A fitted model's guesses for known or invented materials (not simulated directly).

crystal  symmetry  functional  bulk modulus K [GPa]
In3AlGeS4  Cmcm, orthorhombic  ML-r2SCAN+rVV10  35